Estimates for ideal, clean interfaces

orthorhombic BaTiO3(100)/cubic AlAs(100) / ML-predicted r2SCAN+rVV10 / work of separation W_sep 1.82 J/m^2
hexagonal NbAu2(10-10)/tetragonal Hf3Si2(100) / ML-predicted r2SCAN+rVV10 / work of separation W_sep 4.81 J/m^2
cubic CoSi2(110)/PuBr3-type DyCl3(021) / ML-predicted r2SCAN+rVV10 (remark: this method failed a lab check: work of separation) / work of separation W_sep 0.45 J/m^2
cubic TiRu(111)/tetragonal Cr5B3(112) / ML-predicted r2SCAN+rVV10 / work of separation W_sep 4.72 J/m^2
P-6m2 MoP(10-11) on R-3m KLaTe2(0001) / ML-predicted r2SCAN+rVV10 (remark: this method failed a lab check: work of separation) / work of separation W_sep 0.33 J/m^2
tetragonal TiH2(101)/cubic ZnS(100) / ML-predicted r2SCAN+rVV10 (remark: this method failed a lab check: work of separation) / work of separation W_sep 1.08 J/m^2
TiSi2(001) (Fddd)/orthorhombic CaAg(010) / ML-predicted r2SCAN+rVV10 / work of separation W_sep 1.56 J/m^2
tetragonal Pd4Se(110)/orthorhombic Ru2Si(001) / ML-predicted r2SCAN+rVV10 / work of separation W_sep 3.77 J/m^2